Estimates, from a fitted model

Columns: ML-estimated static dielectric constant ε(0); ML-estimated volume per atom [Å³]; ML-estimated polycrystalline Young's modulus [gigapascals]
ErFe₂S₅ = 17 19.0 80
Ca₂GeI₂Br₄ = 11 35 22
Ti₀.₂₄₅Sc₀.₀₀₅Zr₀.₂₅Hf₀.₂₅Sn₀.₂₅O₂ = 27 11.5 200
CaEuAlSiO₆ [C2] = 13 11.2 210
P3N2 = 11 14.1 110
Sr₂Ti₂ZnO₇ = 44 12.3 180
CoTeO₂ = 12 13.8 130
TmPO3 = 9 13.4 110
Ca₂ErSi₂PO₁₀ = 10 11.9 140
Sr₄SmB₃O₁₀ [Cm] = 11 13.9 100
I₅ScSr = 7.9 41 20
BaSiS₃ [Pnma] = 10 26 39
Sr₂SmSbO₆ = 17 14.4 170
Ba₂CeTaO₆ = 33 15.9 150
YAsO3 = 13 13.9 110
Sr₆Zn₃Sn₆Ru₂S₂₅ = 12 24 51
Rb₃EuC₆O₁₅ [P1̄] = 6.0 14.6 37
Rb2ZnP2O7 = 6.3 15.6 54
strontium bromide iodide = 9 35 29
Dy3Y3Br4O7 = 13 18.4 80
Ba₂BeGe₂O₇ = 9 15.1 110
Nd₀.₈₅Gd₀.₁₅ScO₃ = 24 12.9 220
Ge₀.₉₅Sn₀.₀₅O₂ [P3₁21] = 6.5 13.4 69
Y₂Ti₂SiO₉ = 22 11.6 200
GdFeSi2O7 = 12 11.5 170
cesium zinc trifluoride = 8 17.1 58
CaIrGeO5 = 13 12.1 130
Ca₃NdSb₃ = 21 31 69
Nd₂CdSe₂O₂ = 17 21 90
Ba₁.₉₂Ce₀.₀₄Nd₀.₀₃₂Eu₀.₀₀₈MgGe₂O₇ = 9 16.3 90
Ba₁.₇₈₆Cd₀.₀₉₄Ta₁₅O₃₂ = 25 12.6 180
HfS₄Ge = 13 22 61